Estimated by a model fitted to DFT

At the ML-estimated r²SCAN+rVV10 level, a rock-salt ErAs(100)/chalcopyrite-type CuPN2(110) junction (remark: this method failed a lab check: work of separation) shows a work of separation of 1.3 J/m².
According to ML-estimated r²SCAN+rVV10, an orthorhombic CoGe2(201)/monoclinic Ba2ZnO3(001) junction (remark: this method failed a lab check: work of separation) has a work of separation of 1.1 J/m².